Surrogate-model predictions for materials that may not exist (not first-principles results):

[ML-DFT (r2SCAN)] GeIn2S5 [Pbam]: Poisson's ratio (μ) = 0.293
[ML-DFT (r2SCAN)] calcium scandium telluride CaScTe2 [R-3m]: Poisson's ratio (μ) = 0.245
[ML-r²SCAN+rVV10] Sr3Zn2Se4 [C2/m]: Poisson's ratio (μ) = 0.262
[ML-DFT (r2SCAN)] Ac2O7Si2 [P42/mnm]: Poisson's ratio (μ) = 0.330